{"compound": "La8SiSe4S3", "space_group": "C2", "method": "ML-HSE", "estimated energy band gap [eV]": 0.00}
{"compound": "non-crystalline Si23As20S57", "method": "ML-r2SCAN with HSE06's shift", "remark": "a learned potential made the glass; this method failed a lab check", "estimated Tauc optical gap [eV]": 2.49}
{"compound": "AlHg2AgSe4", "space_group": "I-42m", "method": "ML-HSE06 with spin-orbit coupling", "estimated energy band gap [eV]": 0.87}
{"compound": "Ba5Be4Zn6Sn5S20", "space_group": "P-1", "method": "ML-HSE", "estimated energy band gap [eV]": 2.58}
{"compound": "ZnCu3Ni3", "space_group": "P6_3/m", "system": "(12-30) facet", "method": "ML-r²SCAN", "E_surf [J/m²]": 1.83}
{"compound": "Rb2HgO2(101)/hexagonal CdSe(10-10) stack", "method": "ML-r2SCAN+rVV10 with HSE06 band edges", "valence band offset (Rb2HgO2 relative to CdSe) [eV]": -0.36}
{"compound": "C", "space_group": "P6_3/mmc", "system": "dilute substitutional B impurity (B_C)", "method": "ML-r2SCAN+rVV10", "E_sol relative to the pure solute element [eV]": 1.04}
{"compound": "non-crystalline (HfO2)0.88(BaO)0.12", "method": "ML-r2SCAN+rVV10", "remark": "a learned potential made the glass", "mass density [g cm⁻³]": 8.80}
{"compound": "Ga0.875In0.125As/Al0.375Ga0.625As0.5625P0.4375 heterojunction grown on GaAs(110)", "method": "ML-HSE06+SOC", "remark": "this method failed a lab check", "conduction band offset (Al0.375Ga0.625As0.5625P0.4375 relative to In0.125Ga0.875As) [eV]": 0.40}
{"compound": "MgNbPd6", "space_group": "P4/mmm", "method": "ML-r²SCAN", "free-carrier plasma frequency [eV]": 3.30}
{"compound": "Zn0.5Hg0.5Te/In0.6875Al0.3125As0.5Sb0.5 heterojunction grown on In0.3125Ga0.6875Sb(001)", "method": "ML-HSE06+SOC", "remark": "this method failed a lab check", "valence band offset (Hg0.5Zn0.5Te relative to In0.6875Al0.3125As0.5Sb0.5) [eV]": -0.03}
{"compound": "AuPd2Y3", "space_group": "P2_1/m", "method": "ML-r²SCAN", "free-carrier plasma frequency [eV]": 3.10}